Estimates for ideal, clean interfaces

{"compound": "hexagonal ZrNi3(10-10) on β-Co(110)", "method": "ML-estimated r2SCAN+rVV10", "work of separation W_sep [J m⁻²]": 4.19}
{"compound": "P63mc AlN(10-10) on P2/c InTaO4(010)", "method": "ML-estimated r2SCAN+rVV10", "work of separation W_sep [J m⁻²]": 2.16}
{"compound": "Fm-3m NbC(100) on I4/mmm Ba2PbO4(110)", "method": "ML-estimated r2SCAN+rVV10", "remark": "this method failed a lab check: work of separation", "work of separation W_sep [J m⁻²]": 2.3}
{"compound": "Ag(111)/polar orthorhombic hafnia-type ZrO2(110)", "method": "ML-estimated r2SCAN+rVV10", "remark": "this method failed a lab check: a work of adhesion's change between two substrates", "work of separation W_sep [J m⁻²]": 0.92}
{"compound": "L12 NbRh3(100) on triclinic Mg2V2O7(001)", "method": "ML-estimated r2SCAN+rVV10", "remark": "this method failed a lab check: work of separation", "work of separation W_sep [J m⁻²]": 1.89}
{"compound": "rhombohedral Ti8C5(01-15) on monoclinic Nb6C5(11-1)", "method": "ML-estimated r2SCAN+rVV10", "work of separation W_sep [J m⁻²]": 4.4}
{"compound": "NaCl-type KH(100) on scheelite-type SrZnF4(001)", "method": "ML-estimated r2SCAN+rVV10", "work of separation W_sep [J m⁻²]": 0.55}
{"compound": "R-3m BaTiF6(10-10) on Fm-3m KI(110)", "method": "ML-estimated r2SCAN+rVV10", "work of separation W_sep [J m⁻²]": 0.37}
{"compound": "I41/amd Mo2N(001) on I4/mmm PbF4(001)", "method": "ML-estimated r2SCAN+rVV10", "remark": "this method failed a lab check: work of separation", "work of separation W_sep [J m⁻²]": 5.37}
{"compound": "orthorhombic Cr3C2(001) on cubic ScAs(100)", "method": "ML-estimated r2SCAN+rVV10", "work of separation W_sep [J m⁻²]": 2.89}
{"compound": "tetragonal Ti5Si4(101) on cubic TiC(100)", "method": "ML-estimated r2SCAN+rVV10", "work of separation W_sep [J m⁻²]": 2.93}
{"compound": "F-43m BeTe(111)B on R3m ZrCl2(0001)", "method": "ML-estimated r2SCAN+rVV10", "work of separation W_sep [J m⁻²]": 0.17}
{"compound": "tetragonal Zr5Te4(100) on orthorhombic YSi(010)", "method": "ML-estimated r2SCAN+rVV10", "work of separation W_sep [J m⁻²]": 0.83}
{"compound": "P-3m1 Ti2O(01-11) on Pm-3m TbZn(100)", "method": "ML-estimated r2SCAN+rVV10", "work of separation W_sep [J m⁻²]": 2.76}
{"compound": "rhombohedral RbHoSe2(0001) on tetragonal KInTe2(100)", "method": "ML-estimated r2SCAN+rVV10", "work of separation W_sep [J m⁻²]": 0.29}
{"compound": "monoclinic MoTe2(001) on ζ-Fe2N-type V2C(110)", "method": "ML-estimated r2SCAN+rVV10", "work of separation W_sep [J m⁻²]": 2.09}
{"compound": "P-3m1 Sc2C(01-11) on P63/mmc Hf(10-10)", "method": "ML-estimated r2SCAN+rVV10", "work of separation W_sep [J m⁻²]": 2.8}
{"compound": "orthorhombic K2S3(110) on hexagonal ZnS(10-10) [4H polytype]", "method": "ML-estimated r2SCAN+rVV10", "work of separation W_sep [J m⁻²]": 0.41}
{"compound": "P63/mmc Ti(0001) on P4/mmm K2PdCl4(001)", "method": "ML-estimated r2SCAN+rVV10", "remark": "this method failed a lab check: work of separation", "work of separation W_sep [J m⁻²]": 2.37}
{"compound": "I4/mcm Ni2B(110) on F-43m BeSe(110)", "method": "ML-estimated r2SCAN+rVV10", "remark": "this method failed a lab check: work of separation", "work of separation W_sep [J m⁻²]": 1.67}
{"compound": "cubic PtSn2(111) on tetragonal NbP(001)", "method": "ML-estimated r2SCAN+rVV10", "work of separation W_sep [J m⁻²]": 2.71}
{"compound": "B2 HoHg(111) on rhombohedral RbYS2(10-14)", "method": "ML-estimated r2SCAN+rVV10", "remark": "this method failed a lab check: work of separation", "work of separation W_sep [J m⁻²]": 1.08}
{"compound": "Pb(111)/Al2SiO5(001)", "method": "ML-estimated r2SCAN+rVV10", "remark": "this method failed a lab check: a work of adhesion's change between two substrates", "work of separation W_sep [J m⁻²]": 0.44}
{"compound": "orthorhombic Ru4Si3(001) on TiAl3-type NbGa3(112)", "method": "ML-estimated r2SCAN+rVV10", "work of separation W_sep [J m⁻²]": 3.31}